Surrogate-model predictions

HfO₂ (space group Pca2₁, #29), interstitial Au (Auᵢ) diffusion, polar orthorhombic, charge state 0
functional: ML-estimated HSE
migration barrier: 1.34 eV

beta-Ga2O3 (space group C2/m), S on O's site next to interstitial C
functional: surrogate HSE
binding energy E_b (S(O)⁰ + Cᵢ⁺ -> (S(O)-Cᵢ)⁺, positive if bound): -0.17 eV

rutile GeO₂ (space group P4₂/mnm, #136), complex of N at the O position and Na at the Ge position
functional: surrogate HSE
binding energy E_b (N(O)³⁺ + Na(Ge)⁰ -> (N(O)-Na(Ge))³⁺, positive if bound): 4.47 eV

diamond cubic Si, complex of H in an interstitial position and vanadium in an interstitial position
functional: ML-HSE
binding energy E_b (Hᵢ⁻ + vanadiumᵢ⁺ -> (Hᵢ-vanadiumᵢ)⁰, positive if bound): 1.86 eV

zinc-blende GaP (space group F4̄3m, #216), complex of La at the Ga position and S at the P position
functional: ML-predicted HSE
binding energy E_b (Fermi energy at mid-gap, positive if bound): 0.24 eV

InGaZnO₄ (space group P2/m, #10), complex of Cd at the Ga position and Y at the Zn position, atomically ordered alloy
functional: surrogate HSE
binding energy E_b (Cd(Ga)⁰ + Y(Zn)⁺ -> (Cd(Ga)-Y(Zn))⁺, positive if bound): 0.13 eV

In₂O₃ (space group Ia3̄, #206), interstitial Pd (Pdᵢ) diffusion, bixbyite, charge state 0
functional: estimated r²SCAN
migration barrier: 0.63 eV

cubic Y2O3 (space group Ia-3), Ag on Y's site next to As on O's site
functional: ML-HSE
remark: shallow levels aren't counted
triple acceptor level (2-/3-) above E_v: 3.7 eV

zinc-blende BN, complex of Zr at the B position and Cl in an interstitial position
functional: surrogate HSE
remark: shallow levels aren't counted
acceptor level (0/-) below E_c: 0.58 eV

α-quartz SiO₂ (space group P3₂21, #154), complex of N at the O position and Sr at the Si position
functional: ML-HSE
remark: shallow levels aren't counted
double donor level (2+/+) above E_v: 1.37 eV

4H-SiC (space group P6₃mc, #186), complex of Mn at the Si position and S at the Si position
functional: ML-predicted HSE
binding energy E_b (Fermi energy at the conduction band edge, positive if bound): 0.55 eV

ordered Hf₀.₅Zr₀.₅O₂ (space group Pc, #7), complex of Se at the O position and Zn at the Hf position, atomically ordered alloy
functional: estimated HSE
binding energy E_b (Se(O)⁴⁺ + Zn(Hf)⁰ -> (Se(O)-Zn(Hf))⁴⁺, positive if bound): 4.21 eV